Properties predicted by machine learning for known or invented materials.

With ML-r2SCAN+rVV10, we obtain for tetragonal F4 Fr6 K2 O1 Rb4 S3 in P4/mmm a mean electron effective mass of 0.36 electron masses.

With ML-r2SCAN+rVV10, we obtain for tetragonal Hg1 Mg2 S4 Zn1 in I-42m a mean lattice thermal conductivity with one isotope of each element at 300 K by the Boltzmann equation in r2SCAN of 3.9 W/(m K).